amorphous 68.4TeO2–19.7Bi2O3–11.8Al2O3 (mol%) / ML-r2SCAN+rVV10 (remark: a learned potential made the glass) / dens. 6.2 g/cm^3
amorphous 69ZnO–24GeO2–7SnO2 (mol%) / ML-r2SCAN+rVV10 (remark: a learned potential made the glass) / dens. 5.3 g/cm^3
amorphous 32.8Al2O3–50.7TiO2–16.4Y2O3 (mol%) / ML-r2SCAN+rVV10 (remark: a learned potential made the glass) / dens. 4.0 g/cm^3
a-La0.37Hf0.29Zr0.27Al0.07O0.89N0.593 / ML-r2SCAN+rVV10 (remark: a learned potential made the glass) / dens. 6.8 g/cm^3
amorphous 66.7K2O–33.3SrO (mol%) / ML-r2SCAN+rVV10 (remark: a learned potential made the glass) / dens. 3.3 g/cm^3
a-Ga6Se63Sb31 / ML-r2SCAN+rVV10 (remark: a learned potential made the glass) / dens. 5.1 g/cm^3
Mo82B12Si6 metallic glass / ML-r2SCAN (remark: a learned potential made the glass) / dens. 9.3 g/cm^3
a-Hf0.72Si0.19Zr0.09O1.405N0.396 / ML-r2SCAN+rVV10 (remark: a learned potential made the glass) / dens. 8.1 g/cm^3
amorphous Co67B26Ta7 / ML-r2SCAN (remark: a learned potential made the glass) / dens. 9.3 g/cm^3
amorphous Si23Ge17P2Se58 / ML-r2SCAN+rVV10 (remark: a learned potential made the glass) / dens. 3.7 g/cm^3
a-Al40P19Co10B31 / ML-r2SCAN (remark: a learned potential made the glass) / dens. 3.8 g/cm^3
amorphous 32.6WO3–31.5TeO2–27.2PbO–8.7La2O3 (mol%) / ML-r2SCAN+rVV10 (remark: a learned potential made the glass) / dens. 6.7 g/cm^3